Approximate values from a learned model for possibly hypothetical materials (not calculations):

When Sc20Nb2Ga5Ru3 intermetallic (space group #74) is calculated with ML-r²SCAN, the cohesive energy per atom is 4.60 eV per atom.
When WRhTiZrN5 (space group #12) is calculated with ML-r²SCAN, the cohesive energy per atom is 6.30 eV per atom.
When HfMnZn3Ni2Ge7 (space group P63mc) is calculated with ML-r²SCAN, the cohesive energy per atom is 3.72 eV per atom.
We ran ML-r²SCAN on LiLa2Mg4Ga4Rh (space group P-4m2) and found that its cohesive energy per atom is 3.19 eV per atom.
When K3Ce2AcSe6 (potassium cerium actinium selenide) (space group #12) is calculated with ML-r²SCAN+rVV10, the cohesive energy per atom is 4.68 eV per atom.
When Nb6Zr5Sr6Ba4O35 (space group #21) is calculated with ML-r²SCAN+rVV10, the cohesive energy per atom is 6.80 eV per atom.
We ran ML-r²SCAN on Co10AlB3 (cobalt aluminum boride) (space group #225) and found that its cohesive energy per atom is 5.09 eV per atom.
We ran ML-r²SCAN on CuTeMgS4 (space group #74) and found that its cohesive energy per atom is 3.32 eV per atom.